Within ML-r2SCAN+rVV10 with HSE06 band edges, a β-MoTe2(001) contact to RuSi(100) (remark: this method failed a lab check) is found to have an electron injection barrier of 0.5 eV.
TiB2 on Ge(110) was studied in ML-r2SCAN meta-GGA, where its interfacial energy equals 2.1 J/m^2.
non-crystalline Si64N17H19 (at.%, density 2.243 g/cm³) was studied in ML-r2SCAN+rVV10 (remark: a learned potential made the glass), where its E equals 104 GPa.
trigonal Mg2N4Ti5 (#164) was studied in ML-r2SCAN meta-GGA, where its heat of formation equals -1.4 eV/atom.
The Te_Bi defect in monoclinic BiCa2F (#14) (optimal growth conditions for forming the defect) was studied in ML-r2SCAN+rVV10 with HSE06 band edges (remark: further charges may be stable), where its midgap formation energy equals 0.2 eV.
CaFe2O4-type O4SrY2 was studied in ML-r2SCAN meta-GGA, where its effective hole mass equals 3.2 mₑ.
orthorhombic Ca2Ga4V (#71) was studied in ML-r2SCAN meta-GGA, where its compression modulus equals 57 GPa.
cubic Ir7Mg4P6 (#229) was studied in ML-r2SCAN meta-GGA, where its estimated band-gap energy equals 0.0 eV.
Within ML-r2SCAN with HSE06 band edges, the F_i defect in orthorhombic BLi3S3 (#62) (optimal growth conditions for forming the defect) (remark: further charges may be stable) is found to have a midgap formation energy of 1.1 eV.
Within ML-r2SCAN+rVV10 with HSE06 band edges, interstitial S in Zn3TeS2 (Cc) (in the growth that favours it most) (remark: further charges may be stable) is found to have a midgap formation energy of 2.8 eV.
A (10-10)-oriented surface of hexagonal B5Sc3Sn (#187) was studied in an ML model of the study of adsorption in HSE06+D4 (starting from r2SCAN's structures), where its hydrogen adsorption energy E_ads at the HSE06-D4 level equals -1.1 eV.
rhombohedral BrSeSrTl (#160) was studied in ML-r2SCAN+rVV10, where its electron effective mass m* equals 0.7 mₑ.
PbZr0.5Sn0.5O3/Ba0.5Pb0.5SnO3 on SrSnO3(001) was studied in an ML model of a dielectric-dependent hybrid with spin–orbit coupling (remark: this method failed a lab check), where its ΔEv (PbZr0.5Sn0.5O3 relative to Ba0.5Pb0.5SnO3) equals 0.7 eV.
the InAlN (In content 25%)/In0.25Al0.125Ga0.625N interface, coherently strained to (0001)-oriented GaN was studied in ML-HSE06 with spin–orbit coupling (remark: this method failed a lab check), where its ΔEv (In0.25Al0.75N relative to In0.25Al0.125Ga0.625N) equals -0.3 eV.
a MnAs(10-10)/Ag(111) junction was studied in ML-r2SCAN+rVV10 (remark: this method failed a lab check), where its work of interfacial separation equals 1.5 J/m^2.
Within ML-r2SCAN meta-GGA, TiNi2Ga on GaN(10-10) is found to have an interfacial energy of 1.0 J/m^2.